Compound & Symmetry & Method & Estimated VBM–CBM gap [eV] \\
\hline
Cs2SrMgAs2 & P-4m2 & ML-r²SCAN+rVV10 & 1.4 \\
Hf3InN2Sb & R3m, no. 160 & ML-DFT-PBEsol & 0.0 \\
MoPt3Au4 & Immm & ML-DFT-r2SCAN & 0.0 \\
C24H38Br2NiO2P2 & P-1, no. 2 & ML-r²SCAN+rVV10 & 2.2 \\